Estimates for ideal, clean interfaces

film of Sb(0001) on MoB(112); surrogate r²SCAN+rVV10 (remark: this method has passed no lab check, and failed one on pairs that react); work of separation 1.25 J/m²